Estimates for ideal, clean interfaces

{"formula": "Hf3Te2(001) (I4/mmm) on a V3B2(100) (P4/mbm) substrate", "xc": "ML-predicted r2SCAN+rVV10", "work of separation [J/m²]": 1.47}
{"formula": "TiAl3(001) (I4/mmm) on a Sb2Se3(100) (Pnma) substrate", "xc": "ML-predicted r2SCAN+rVV10", "remark": "this method failed a lab check: work of separation", "work of separation [J/m²]": 1.81}
{"formula": "P6/mmm ThIr5(10-10) on I-42d MgSiAs2(110)", "xc": "ML-predicted r2SCAN+rVV10", "remark": "this method failed a lab check: work of separation", "work of separation [J/m²]": 3.22}
{"formula": "P21/m Ta2Se3(10-1) on I4/mmm Mn2Au(001)", "xc": "ML-predicted r2SCAN+rVV10", "work of separation [J/m²]": 1.57}
{"formula": "TiIr3(111) (Pm-3m) on an AlB2(0001) (P6/mmm) substrate", "xc": "ML-predicted r2SCAN+rVV10", "work of separation [J/m²]": 4.81}
{"formula": "W2C(010) (Pbcn) on a ZrSi(001) (Cmcm) substrate", "xc": "ML-predicted r2SCAN+rVV10", "work of separation [J/m²]": 4.27}
{"formula": "Y(0001) on NbN(001) (rock salt structure)", "xc": "ML-predicted r2SCAN+rVV10", "remark": "this method has passed no lab check, and failed one on pairs that react", "work of separation [J/m²]": 2.68}
{"formula": "Cr5B3(001) (I4/mcm) on a CaZnF4(001) (I4_1/a) substrate", "xc": "ML-predicted r2SCAN+rVV10", "remark": "this method failed a lab check: work of separation", "work of separation [J/m²]": 1.73}
{"formula": "ScN(001) (rock salt structure) with a Li(110) overlayer", "xc": "ML-predicted r2SCAN+rVV10", "remark": "this method failed its lab check", "work of separation [J/m²]": 1.14}
{"formula": "Cu(110) (Fm-3m) on a BeS(100) (F-43m) substrate", "xc": "ML-predicted r2SCAN+rVV10", "remark": "this method failed a lab check: work of separation", "work of separation [J/m²]": 1.49}
{"formula": "MgSiAs2(100) (I-42d) on a Sc2O2S(0001) (P6_3/mmc) substrate", "xc": "ML-predicted r2SCAN+rVV10", "work of separation [J/m²]": 0.87}
{"formula": "P42/mnm FeF2(101) on P-3m1 SrMg2N2(10-11)", "xc": "ML-predicted r2SCAN+rVV10", "work of separation [J/m²]": 1.39}
{"formula": "AlP(100) (F-43m) on a BaCu2O2(001) (I4_1/amd) substrate", "xc": "ML-predicted r2SCAN+rVV10", "work of separation [J/m²]": 2.07}
{"formula": "Ba2BiSbO6(11-20) (R-3) on a PbSe(100) (Fm-3m) substrate", "xc": "ML-predicted r2SCAN+rVV10", "work of separation [J/m²]": 0.6}
{"formula": "Pnma Sr2Ge(001) on Pnma SrCaSn(001)", "xc": "ML-predicted r2SCAN+rVV10", "work of separation [J/m²]": 1.36}
{"formula": "TiSb2(110) (I4/mcm) on a BaAg5(11-21) (P6/mmm) substrate", "xc": "ML-predicted r2SCAN+rVV10", "work of separation [J/m²]": 1.53}
{"formula": "MoSi2(001) (molybdenum disilicide structure) with a Ni(111) overlayer", "xc": "ML-predicted r2SCAN+rVV10", "remark": "this method has passed no lab check, and failed one on pairs that react", "work of separation [J/m²]": 4.58}
{"formula": "GaO2H(100) (Pnma) on a KH(100) (Fm-3m) substrate", "xc": "ML-predicted r2SCAN+rVV10", "work of separation [J/m²]": 0.48}
{"formula": "SrHg(110) (Pm-3m) on a LaSF(001) (P4/nmm) substrate", "xc": "ML-predicted r2SCAN+rVV10", "remark": "this method failed a lab check: work of separation", "work of separation [J/m²]": 0.87}
{"formula": "Pnma IrGe(001) on Fm-3m HoTe(100)", "xc": "ML-predicted r2SCAN+rVV10", "work of separation [J/m²]": 1.8}
{"formula": "Hf2S(0001) (P6_3/mmc) on a RuS2(100) (Pa-3) substrate", "xc": "ML-predicted r2SCAN+rVV10", "remark": "this method failed a lab check: work of separation", "work of separation [J/m²]": 3.62}
{"formula": "I4/mcm Mo5Ge3(100) on Pm-3m Sc3InN(100)", "xc": "ML-predicted r2SCAN+rVV10", "work of separation [J/m²]": 2.44}
{"formula": "Sc2C(01-11) (P-3m1) on a SrTiO3(110) (Pm-3m) substrate", "xc": "ML-predicted r2SCAN+rVV10", "remark": "this method failed a lab check: work of separation", "work of separation [J/m²]": 2.07}
{"formula": "InBi(102) (P4/nmm) on a MoN(11-20) (P6_3mc) substrate", "xc": "ML-predicted r2SCAN+rVV10", "work of separation [J/m²]": 1.67}
{"formula": "P63/m Nb3S4(10-10) on Fm-3m RbBr(100)", "xc": "ML-predicted r2SCAN+rVV10", "remark": "this method failed a lab check: work of separation", "work of separation [J/m²]": 0.78}
{"formula": "V3Sn(100) (Pm-3n) on a Lu(10-10) (P6_3/mmc) substrate", "xc": "ML-predicted r2SCAN+rVV10", "work of separation [J/m²]": 3.17}
{"formula": "ScAl3N4(010) (Cm) [wurtzite (11-20)] on an Ag2SO4(001) (Fddd) substrate", "xc": "ML-predicted r2SCAN+rVV10", "work of separation [J/m²]": 1.45}
{"formula": "Im-3m W(111) on R-3m RbYS2(10-11)", "xc": "ML-predicted r2SCAN+rVV10", "remark": "this method failed a lab check: work of separation", "work of separation [J/m²]": 1.02}
{"formula": "Pm-3m VIr3(111) on Fm-3m Na2O(110)", "xc": "ML-predicted r2SCAN+rVV10", "remark": "this method failed a lab check: work of separation", "work of separation [J/m²]": 1.59}
{"formula": "MoP(10-10) (P-6m2) on a CoSn2(100) (I4/mcm) substrate", "xc": "ML-predicted r2SCAN+rVV10", "work of separation [J/m²]": 1.49}
{"formula": "PtSe2(0001) (P-3m1) on a Rh(110) (Fm-3m) substrate", "xc": "ML-predicted r2SCAN+rVV10", "work of separation [J/m²]": 1.94}
{"formula": "Rh(100) (Fm-3m) on a TaMoN(001) (P4/nmm) substrate", "xc": "ML-predicted r2SCAN+rVV10", "work of separation [J/m²]": 3.16}